Compound; Space group; Case; Theory; Remark; Result
amorphous silicon zirconium boron oxynitride (Si0.65Zr0.32B0.03O1.12N0.577); -; -; ML-r2SCAN+rVV10; a learned potential made the glass; formation energy -2.43 eV/atom
cesium bromide Cs6Br7; P2/m; -; ML-r2SCAN+rVV10; -; mean electron mass 4.3 m_e
gadolinium copper boride GdCu2B2; I4/mmm; -; ML-r2SCAN; -; shear modulus 88 GPa
Sc3SbO7; Cmcm; -; ML-HSE06; -; electronic permittivity 4.09
Y2In5; P4/mbm; -; ML-r2SCAN; -; energy of formation -0.52 eV/atom
potassium copper tantalum oxide K3CuTa4O12; P-4m2; (101) slab; ML-r2SCAN; -; surface energy 1.09 J/m2
copper cadmium aluminum telluride CuCd2AlTe4; I-42m; (001) slab; ML-r2SCAN; -; surface energy 0.39 J/m2
Ba2P2S6 (barium hexathiohypodiphosphate); P2_1/c; N substitutional on S (N_S), in the growth regime where the defect forms most readily; ML-r2SCAN+rVV10 with HSE06 band edges; further charges may be stable; formation energy with Fermi level in mid gap 1.65 eV
junction between β-Al0.5In0.25Ga1.25O3 and β-Al1.25Ga0.75O3 on β-Al0.5In0.25Ga1.25O3(010); -; -; an ML model of a dielectric-dependent hybrid + spin-orbit coupling; this method failed a lab check; hole barrier from the first layer into the second 0.16 eV
bismuth rhenium oxide BiReO5; P2_1/c; -; ML-r2SCAN+rVV10; -; estimated band gap 2.73 eV
calcium uranium nitride Ca3UN4; P2/c; -; ML-HSE06; -; estimated band gap 2.72 eV
SrBiO(CO3); P21/c; -; ML-r2SCAN; -; static permittivity 18.3
1L BiOCl supported on Au(110); -; -; ML-r2SCAN+rVV10 with HSE06 band edges; this method failed a lab check; electron barrier -0.09 eV
Al2Si4O11; P-1; Al on Si's site; ML-r2SCAN+rVV10 with HSE06 band edges; further charges may be stable; transition level above valence band (0/-1) 1.90 eV
intermetallic LiNi4Zn3; Pmmm; -; ML-r2SCAN; -; shear modulus 66 GPa
Hg2SnS2F2 (100); P2_1/c; from the bulk band edges; ML-HSE06; -; ionization energy 5.97 eV
PdIn on In2AsP(001); -; -; ML-r2SCAN; -; interface energy 0.80 J/m²
Ni5Ga3 on GaN(0001); -; -; ML-r2SCAN with HSE06 band edges; this method failed a lab check; electron barrier 1.14 eV
La4Ir3Ga; Immm; -; ML-r2SCAN; -; plasma frequency 2.96 eV
amorphous Te0.47Ge0.42As0.11; -; -; ML-HSE06; a learned potential made the glass; estimated gap without tail states 1.25 eV
Fm-3m Pt(100) on R3m InGaZnO4(11-20); -; -; ML-r2SCAN+rVV10 with HSE06 band edges; this method failed a lab check; electron barrier 0.63 eV
β-Ga2O3(-201)–Ta5Si3 interface; -; -; ML-r2SCAN; -; interface energy 0.28 J/m²
Y2Mg2Si2Se (0001); R3m; -; ML-r2SCAN+rVV10; -; surface energy 0.88 J/m2
LaSi3; Cmcm; -; ML-r2SCAN, quasi-harmonic to first order; -; mean linear thermal expansion at 300 K by r2SCAN 13.9 10⁻⁶/K